Surrogate-model predictions

1. bixbyite In2O3, complex of Cd in place of one In atom and N replacing an O atom: ML-HSE06 (remark: shallow levels aren't counted) +2/+1 thermodynamic level below the CBM 0.74 eV
2. monoclinic HfO2, complex of Ca on the Hf sublattice and interstitial N at nearest-neighbour separation: ML-estimated HSE06 (remark: shallow levels aren't counted) distance of the -1/-3 level below the conduction band 2.47 eV
3. rhombohedral LaAlO3, nearest-neighbor pair of Ca on the La site and C substituting for O: ML-predicted HSE06 (remark: shallow levels aren't counted) E_C − ε(+3/+1) 2.65 eV
4. β-Si3N4, Li interstitial beside a Se atom occupying a N site: ML-estimated HSE06 (remark: shallow levels aren't counted) energy of the 0/-2 transition below the conduction band bottom 0.37 eV
5. 4H-SiC, substitutional Mg on the Si site paired with an extra Mn atom between lattice sites at nearest-neighbour distance: ML-HSE06 (remark: shallow levels aren't counted) transition level below conduction band (+2/+1) 3.04 eV
6. m-ZrO2, single Si atom replacing O with substitutional I on the O site as its nearest neighbour: estimated HSE06 (remark: shallow levels aren't counted) +7/+5 transition level relative to the CBM (downward) 3.08 eV
7. 2H-AlN, C in place of one N atom next to Fe substituting for Al: estimated HSE06 (remark: shallow levels aren't counted) charge transition level (0/-1) below the conduction band minimum 3.39 eV
8. wurtzite ZnO (space group P63mc), P on the Zn site beside Cl on the O site: ML-HSE06 (remark: shallow levels aren't counted) +4/+2 thermodynamic level below the CBM 1.37 eV